Estimates for ideal, clean interfaces

We ran estimated r2SCAN+rVV10 on Pm-3m TiRe(111) on I41/a CaWO4(112) (remark: this method failed a lab check: work of separation) and found that its work of separation is 1.76 J/m².
When Ba(110) on YAlO3(010) (orthorhombic perovskite structure) is calculated with estimated r2SCAN+rVV10 (remark: this method failed a lab check: a work of adhesion's change between two substrates), the work of separation is 2.26 J/m².
We ran estimated r2SCAN+rVV10 on the ThIr$_5$ (0001)/Ta$_2$AlC (0001) interface and found that its work of separation is 6.86 J/m².
When P6/mmm VB2(10-12) on Pm-3m TiRu(100) is calculated with estimated r2SCAN+rVV10, the work of separation is 5.45 J/m².